ML-r²SCAN predicts that Y9In3Cu3S10 (C2/m) has an electrical resistivity at 300 K of 78 micro-ohm cm.

ML-GGA-PBEsol gives Na4Hf3Th3Te12 (F-43m) an electrical resistivity at 300 K of 191 micro-ohm cm.

ML-r²SCAN predicts that Ru$_3$YB$_2$ (P6/mmm) has an electrical resistivity at 300 K of 36.3 micro-ohm cm.

ML-r²SCAN predicts that Al$_2$PtHo (Cmcm) has an electrical resistivity at 300 K of 20.1 micro-ohm cm.

ML-r²SCAN gives SnZr$_2$Y (Fm-3m) an electrical resistivity at 300 K of 69 micro-ohm cm.

ML-r²SCAN predicts that SnNi$_2$Mg (Fm-3m) has an electrical resistivity at 300 K of 8.3 micro-ohm cm.

ML-r²SCAN gives Au$_2$CaPd (Fm-3m) an electrical resistivity at 300 K of 8.3 micro-ohm cm.

ML-PBEsol + SOC predicts that Ta4Bi5 (I4/m) has an electrical resistivity at 300 K of 72 micro-ohm cm.

ML-PBEsol + SOC predicts that Sn$_8$TaZr$_7$ (Fm-3m) has an electrical resistivity at 300 K of 61 micro-ohm cm.

ML-r²SCAN predicts that AgNiAs$_2$ (P-3m1) has an electrical resistivity at 300 K of 17.6 micro-ohm cm.

ML-r²SCAN gives Ti$_2$ScN$_3$ (P-3m1) an electrical resistivity at 300 K of 24.5 micro-ohm cm.

ML-r²SCAN gives Fe$_{13}$Ga$_5$Y$_2$Ge$_2$C (R-3) an electrical resistivity at 300 K of 82 micro-ohm cm.